Learned estimates of DFT results for possibly hypothetical materials (not first-principles results):

Calculations on the (111) surface of BaF2 in Fm-3m with ML-r2SCAN yield a VBM depth below vacuum of 7.7 eV.
Calculations on trigonal As2 Mg2 Sr1 in P-3m1 with ML-HSEsol (remark: without LO-TO splitting) yield a top zone-centre optical mode of 277 cm^-1.
With ML-HSE06, we obtain for a N monovacancy (v_{N}) in orthorhombic In1 Mg2 N4 V1 in Pmmn (remark: further charges may be stable) a (0/1-) defect level above the top of the valence band of 2.7 eV.
Calculations on a film of PtTe on Ga2AsSb (001) with ML-r2SCAN yield a γ_int of 0.4 J/m².